These calculated values have been blurred a little, so none is exact

## silicon, S_Si + V_Si complex [+1], unpaired electrons: 1
approximate HSE06 results
remark: The lowest form's or the saddle's largest moves, in the smaller cell and then in HSE06, add up to over 0.8 Å, so HSE06's value is less sure
hopping barrier for long-range diffusion (in all three dimensions): 2 eV

## monoclinic HfO2, substitutional barium on the hafnium sublattice paired with niobium at a hafnium site
approximate HSE06 results
remark: the host may rearrange around Ba_Hf(0)
neutral-state association energy: 2.9 eV

## α-Al2O3, extra, interstitial H atom beside C in place of one O atom
approximate HSE06 results
+1/0 level below the conduction band minimum: 5.83 eV

## wurtzite BeO, extra, interstitial H atom beside a B_Be substitution
approximate HSE06 results
reaction energy gain for B_Be(+1) + H_i(+1) → B_Be–H_i(+2): -0.59 eV